Neural-network predictions for known or invented materials (not simulated directly).

[ML-r2SCAN meta-GGA] Ca7BeTe2S6 in P2/c: gravimetric heat capacity at constant volume (298 K) = 0.496 kJ/(kg K)
[ML-r2SCAN meta-GGA] TaAu2Ga in Fm-3m: gravimetric heat capacity at constant volume (298 K) = 0.154 kJ/(kg K)
[ML-r2SCAN meta-GGA] Ca2RuP4 in Pbca: gravimetric heat capacity at constant volume (298 K) = 0.507 kJ/(kg K)
[ML-r2SCAN meta-GGA] Cu4SnP10 in R3m, #160: gravimetric heat capacity at constant volume (298 K) = 0.473 kJ/(kg K)
[ML-r2SCAN meta-GGA] BaAu2V2 in P4/nmm, #129: gravimetric heat capacity at constant volume (298 K) = 0.188 kJ/(kg K)
[ML-r2SCAN meta-GGA] Ca2LuTaO6 in P21/c: gravimetric heat capacity at constant volume (298 K) = 0.375 kJ/(kg K)
[ML-r2SCAN meta-GGA] Ca3Al2Zn3InN7 in Cmcm, #63: gravimetric heat capacity at constant volume (298 K) = 0.529 kJ/(kg K)
[ML-r²SCAN+U] Al3GaPd4O16 in I41md, #109: gravimetric heat capacity at constant volume (298 K) = 0.505 kJ/(kg K)
[ML-r2SCAN meta-GGA] LaScSeS in P4/nmm, #129: gravimetric heat capacity at constant volume (298 K) = 0.323 kJ/(kg K)
[ML-r2SCAN meta-GGA] La5Lu3B2C2 in R-3m: gravimetric heat capacity at constant volume (298 K) = 0.211 kJ/(kg K)
[ML-r2SCAN meta-GGA] Rb2Pb(OH)6 in R-3, #148: gravimetric heat capacity at constant volume (298 K) = 0.475 kJ/(kg K)
[ML-r2SCAN meta-GGA] Sn(CO3)2 (stannic carbonate) in P21/c, #14: gravimetric heat capacity at constant volume (298 K) = 0.551 kJ/(kg K)